# Output of a DFT surrogate for materials that may not exist

formula & method & remark & formation energy [eV/atom] \\
\hline
glassy Hf–Zr–O–N (25.6 at.% Hf, 11 at.% Zr, 44.4 at.% O and 19 at.% N) & ML-r2SCAN+rVV10 & a learned potential made the glass & -3.07 \\